Compound; Theory; Remark; Static dielectric constant
Si–Zr–O–N glass (37.7 at.% Si, 4.7 at.% Zr, 3.5 at.% O and 54.2 at.% N); ML-r2SCAN; a learned potential made the glass; 10.1
amorphous Si59P41 oxynitride with 30% N; ML-r2SCAN; a learned potential made the glass; 5.17
Ta–P–Mg–O–N glass (31.3 at.% Ta, 2.8 at.% P, 1.1 at.% Mg, 21.4 at.% O and 43.4 at.% N); ML-r2SCAN; a learned potential made the glass; 24.5
SbTeSe glass (atomic ratio Sb:Te:Se = 37:8:55); ML-r2SCAN; a learned potential made the glass; 31.3
NbH glass (atomic ratio Nb:H = 59:41, density 2.168 g/cm³); ML-r2SCAN; a learned potential made the glass; 16.2
Te27.3Zn3.8Zr1.7Ti1.7O65.4 glass; ML-r2SCAN; a learned potential made the glass; 21.3
Al–Hf–O–N glass (21.3 at.% Al, 20.5 at.% Hf, 29.1 at.% O and 29.1 at.% N); ML-r2SCAN; a learned potential made the glass; 16.8
Ta21.9Ge6.6Ga1.5O70.1 glass; ML-r2SCAN; a learned potential made the glass; 14.7
Zr–Ti–O–N glass (26.2 at.% Zr, 8.3 at.% Ti, 58.3 at.% O and 7.2 at.% N); ML-r2SCAN; a learned potential made the glass; 26.5
Ta23.1Ba4.7Si2.2La1.2O68.8 glass; ML-r2SCAN; a learned potential made the glass; 16.7
amorphous Sn74Al26 oxynitride with 20% N; ML-r2SCAN; a learned potential made the glass; 16.6
amorphous Ge59Si27Ga14 oxide; ML-r2SCAN; a learned potential made the glass; 5.55
Ti25.5Y9.4O65.1 glass; ML-r2SCAN; a learned potential made the glass; 27.4
Si–Mg–O–N glass (36.9 at.% Si, 1.5 at.% Mg, 33.8 at.% O and 27.7 at.% N); ML-r2SCAN; a learned potential made the glass; 6.18
Hf12.4Al11.1Ta10.1O66.5 glass; ML-r2SCAN; a learned potential made the glass; 15.3
Si–Al–O–N glass (19.1 at.% Si, 18.4 at.% Al, 55.6 at.% O and 6.9 at.% N); ML-r2SCAN; a learned potential made the glass; 6.38
Ti13.5Bi12.4Si9.6O64.6 glass; ML-r2SCAN; a learned potential made the glass; 19.2
In22.9Zn11Sn6.9O59.2 glass; ML-r2SCAN; a learned potential made the glass; 15.5
amorphous Cu58Hf26Na16 oxide; ML-r2SCAN; a learned potential made the glass; 14.3
In20.2Si6.6Sn5.5Ge4.4O63.3 glass; ML-r2SCAN; a learned potential made the glass; 12.6
AsS4 glass; ML-r2SCAN; a learned potential made the glass; 6.19
In25.2Zn11.1Hf4.9O58.8 glass; ML-r2SCAN; a learned potential made the glass; 16.3
ZnTeS glass (atomic ratio Zn:Te:S = 60:15:25); ML-r2SCAN; a learned potential made the glass; 15.2
Sn16.7Si7.7Ge6Zr3O66.7 glass; ML-r2SCAN; a learned potential made the glass; 10.9
amorphous Ge46Si37Sr12Zr5 oxynitride with 35% N; ML-r2SCAN; a learned potential made the glass; 9.3
Sn14Zn13.2Te10.6O62.3 glass; ML-r2SCAN; a learned potential made the glass; 15.2
Y–Ga–O–N glass (32.7 at.% Y, 9.8 at.% Ga, 44.8 at.% O and 12.6 at.% N); ML-r2SCAN; a learned potential made the glass; 18.6
amorphous Si91Al9 oxynitride with 65% N; ML-r2SCAN; a learned potential made the glass; 7.31
Hf15.6Ta8.6Ti7.7O68.1 glass; ML-r2SCAN; a learned potential made the glass; 20.7
amorphous Hf55Si32Ta13 oxide; ML-r2SCAN; a learned potential made the glass; 12.1
GeSeS glass (atomic ratio Ge:Se:S = 15:47:38); ML-r2SCAN; a learned potential made the glass; 6.42
Hf23.3Al8.3Ti3.1O65.3 glass; ML-r2SCAN; a learned potential made the glass; 17.4